# Properties predicted by machine learning for known or invented materials

We ran ML-r2SCAN on Ti2Zn2Si3 [C2/m] and found that its interband ε2 at 1 eV is 32.7.
We ran ML-r2SCAN on Y5TePt2 [Pbam] and found that its interband ε2 at 1 eV is 30.2.
We ran ML-r2SCAN on CoAl5 [I4/mcm] and found that its interband ε2 at 1 eV is 30.8.
We ran ML-r2SCAN on CaMgPt2Ga4 [Amm2] and found that its interband ε2 at 1 eV is 33.0.
We ran ML-r2SCAN on Er2ZnGa2Cu [P-3c1] and found that its interband ε2 at 1 eV is 37.0.
When Sc6AgGaC2 [Fm-3m] is calculated with ML-r2SCAN, the interband ε2 at 1 eV is 15.3.
We ran ML-r2SCAN on YMg3Ta2SiPd9 [P4/mmm] and found that its interband ε2 at 1 eV is 34.7.
When Mg2Ag5Sn [Cmcm] is calculated with ML-r2SCAN, the interband ε2 at 1 eV is 42.0.